Surrogate-model predictions

With ML-estimated HSE06, we obtain for the (Bi<sub>Si</sub>–Ga<sub>C</sub>) defect complex in 4H-SiC a binding energy (positive if they attract) (between neutral defects) of 2.26 eV.

Calculations on the (S<sub>O</sub>–Y<sub>Ga</sub>) defect complex in beta-Ga<sub>2</sub>O<sub>3</sub> (C2/m) with estimated HSE06 yield a binding energy (positive if they attract) (between neutral defects) of -0.36 eV.

Calculations on the (Nb<sub>W</sub>–Si<sub>Se</sub>) defect complex in 2H-WSe<sub>2</sub> (P6<sub>3</sub>/mmc) with ML-predicted HSE06 yield a binding energy (positive if they attract) (Nb_W(-1) + Si_Se(-1) → Nb_W–Si_Se(-2)) of -0.7 eV.

With ML-predicted HSE06, we obtain for Te on Ge's site next to interstitial O in diamond-cubic Ge (Fd-3m) a binding energy (positive if they attract) (Fermi level at the conduction band's bottom) of 0.11 eV.

With ML-estimated HSE06, we obtain for the (F<sub>O</sub>–F<sub>i</sub>) defect complex in ZrSiO<sub>4</sub> (I4<sub>1</sub>/amd) a binding energy (positive if they attract) (Fermi level at the valence band's top) of 0.05 eV.

Calculations on the (Mg<sub>Zr</sub>–V<sub>Zr</sub>) defect complex in m-ZrO<sub>2</sub> with ML-predicted HSE06 yield a binding energy (positive if they attract) (Mg_Zr(-2) + v_Zr(0) → Mg_Zr–v_Zr(-2)) of 0.6 eV.

With ML-predicted HSE06, we obtain for the (Cu<sub>i</sub>–Mn<sub>i</sub>) defect complex in m-HfO<sub>2</sub> a binding energy (positive if they attract) (between neutral defects) of 1.47 eV.

Calculations on the (N<sub>O</sub>–P<sub>O</sub>) defect complex in low quartz (SiO<sub>2</sub>) with ML-estimated HSE06 yield a binding energy (positive if they attract) (N_O(+1) + P_O(+2) → N_O–P_O(+3)) of 2.66 eV.

Calculations on the (V<sub>Ge</sub>–Be<sub>i</sub>) defect complex in rutile GeO<sub>2</sub> with ML-HSE06 yield a binding energy (positive if they attract) (Fermi level at the conduction band's bottom) of 5.26 eV.

Calculations on the (Ag<sub>In</sub>–Fe<sub>Zn</sub>) defect complex in InGaZnO<sub>4</sub> (P2/m) (an ordered alloy) with estimated HSE06 yield a binding energy (positive if they attract) (Fermi level at mid-gap) of 0.74 eV.

Calculations on the (Al<sub>Sn</sub>–Fe<sub>Sn</sub>) defect complex in α-SnO (P4/nmm) with ML-estimated HSE06 yield a binding energy (positive if they attract) (Al_Sn(-1) + Fe_Sn(+1) → Al_Sn–Fe_Sn(0)) of 0.31 eV.

Calculations on the (Mg<sub>Ga</sub>–Ni<sub>i</sub>) defect complex in GaAs with estimated HSE06 yield a binding energy (positive if they attract) (Mg_Ga(-1) + Ni_i(0) → Mg_Ga–Ni_i(-1)) of 0.22 eV.

Calculations on the (Fe<sub>Ti</sub>–La<sub>Ti</sub>) defect complex in rutile (TiO<sub>2</sub>) with ML-HSE06 yield a binding energy (positive if they attract) (Fe_Ti(-1) + La_Ti(-1) → Fe_Ti–La_Ti(-2)) of 0.05 eV.

With surrogate HSE06, we obtain for the (Ag<sub>Sn</sub>–Na<sub>i</sub>) defect complex in rutile SnO<sub>2</sub> a binding energy (positive if they attract) (Fermi level at the conduction band's bottom) of 1.82 eV.

Calculations on the (Ag<sub>Zn</sub>–C<sub>Zn</sub>) defect complex in ZnO with ML-predicted HSE06 yield a binding energy (positive if they attract) (between neutral defects) of 2.4 eV.

With ML-HSE06, we obtain for Ag on Al's site next to interstitial Li in zinc-blende AlAs (F-43m) a binding energy (positive if they attract) (between neutral defects) of 2.21 eV.

With ML-HSE06, we obtain for the (Mo<sub>Ga</sub>–Mo<sub>Ga</sub>) defect complex in GaP a binding energy (positive if they attract) (Mo_Ga(+1) + Mo_Ga(+1) → Mo_Ga–Mo_Ga(+2)) of -0.12 eV.

With ML-HSE06, we obtain for the (C<sub>N</sub>–C<sub>Si</sub>) defect complex in beta-Si<sub>3</sub>N<sub>4</sub> a binding energy (positive if they attract) (C_N(+1) + C_Si(+1) → C_N–C_Si(+2)) of 2.22 eV.

With ML-estimated HSE06, we obtain for Sc on Si's site next to interstitial N in diamond cubic Si (Fd-3m) a binding energy (positive if they attract) (Sc_Si(0) + N_i(+1) → Sc_Si–N_i(+1)) of 1.32 eV.

Calculations on the (Mo<sub>B</sub>–Si<sub>As</sub>) defect complex in cubic BAs with surrogate HSE06 yield a binding energy (positive if they attract) (between neutral defects) of 1.93 eV.

Calculations on the (Mg<sub>W</sub>–N<sub>S</sub>) defect complex in tungstenite (WS<sub>2</sub>) (P6<sub>3</sub>/mmc) with ML-HSE06 yield a binding energy (positive if they attract) (Mg_W(0) + N_S(0) → Mg_W–N_S(0)) of 0.59 eV.

With ML-predicted HSE06, we obtain for the (Cl<sub>N</sub>–Cl<sub>N</sub>) defect complex in AlN a binding energy (positive if they attract) (Cl_N(+2) + Cl_N(+2) → Cl_N–Cl_N(+4)) of -1.63 eV.

Calculations on the (Cl<sub>S</sub>–Ni<sub>i</sub>) defect complex in 2H-MoS<sub>2</sub> (P6<sub>3</sub>/mmc) with estimated HSE06 yield a binding energy (positive if they attract) (Cl_S(+1) + Ni_i(0) → Cl_S–Ni_i(+1)) of 0.05 eV.

With ML-estimated HSE06, we obtain for the (Hf<sub>Be</sub>–K<sub>Be</sub>) defect complex in wurtzite BeO (P6<sub>3</sub>mc) a binding energy (positive if they attract) (between neutral defects) of 5.95 eV.